Estimates, from a fitted model

For each compound: ML-estimated volume per atom [Å³]; ML-estimated rigidity modulus [GPa]; ML-estimated ΔH_f [eV/at.]
NaMg<sub>2</sub>H<sub>7</sub>Ru (P6<sub>3</sub>/mmc, No. 194) | 10.10, 33.7, -0.33
Fe<sub>3</sub>SiTe<sub>2</sub> | 18.32, 26.7, -0.20
Sc<sub>2</sub>C<sub>3</sub>O<sub>2</sub> | 11.78, 54, -1.72
Ga<sub>2</sub>BP<sub>3</sub>O<sub>12</sub> | 12.00, 35.6, -2.50
Al<sub>3</sub>Ag<sub>4</sub> (Immm, No. 71) | 16.53, 38.6, -0.10
NiH2O1.75S0.25 | 8.47, 34.4, -1.06
TlCa<sub>2</sub>P<sub>2</sub>O<sub>7</sub> | 13.73, 33.4, -2.84
Ba<sub>2</sub>YFe<sub>3</sub>S<sub>8</sub> | 22.2, 27.2, -1.46
Y<sub>4</sub>As<sub>7</sub>Ir<sub>8</sub> | 17.14, 66, -0.83
Mg<sub>3</sub>Ga<sub>3</sub>Se<sub>7</sub> | 23.4, 20.2, -1.11
La<sub>5</sub>Fe<sub>2</sub>Se<sub>2</sub> | 27.4, 21.9, -0.93
AgCoH<sub>6</sub> | 7.87, 20.5, 0.18
MgIn<sub>2</sub>C<sub>2</sub> | 15.44, 54, 0.30
BaNa<sub>2</sub>MgV<sub>2</sub>O<sub>8</sub> (P-3, No. 147) | 13.46, 39.8, -2.73
BaAs<sub>1.92</sub>P<sub>0.08</sub>O<sub>6</sub> | 14.17, 39.3, -2.07
RuPt2 | 14.53, 133, 0.01
Nb2AsSe4 | 20.6, 48.5, -0.82
KY<sub>3</sub>Cl<sub>10</sub> | 27.9, 10.5, -2.59
Si2TiH10Cl4O9 | 12.82, 11.4, -1.65
SrLi2Si | 22.6, 22.0, -0.33
AgMnS<sub>3</sub>Sm (Cmcm, No. 63) | 21.2, 27.8, -1.35
Co<sub>2</sub>O | 10.38, 45.2, -0.69
PH<sub>6</sub>AuC<sub>2</sub>Te<sub>2</sub>Se<sub>2</sub> | 17.68, 6.7, 0.01
Mo<sub>0.94</sub>W<sub>0.06</sub>TiS<sub>4</sub> | 18.27, 34.5, -1.13
SiH<sub>6</sub>C<sub>5</sub>NCl<sub>3</sub> | 14.30, 4.21, -0.33
NdSi2Ir3 | 16.21, 113, -0.96
SrZnAsF (P4/nmm, No. 129) | 19.32, 34.1, -2.04
TlCoBr<sub>3</sub> | 28.1, 8.2, -0.81
Gd<sub>2</sub>Mn<sub>3</sub>Ag<sub>9</sub>P<sub>7</sub> | 17.71, 37.0, -0.38
Cs<sub>6</sub>Gd<sub>4</sub>Ag<sub>3</sub>Sb<sub>3</sub>S<sub>18</sub> | 28.9, 14.8, -1.27
Sm4F5 | 18.24, 35.1, -3.10
Y<sub>2</sub>As<sub>2</sub>H<sub>2</sub>Se<sub>4</sub>O<sub>17</sub> (C2/c, No. 15) | 13.11, 31.1, -1.71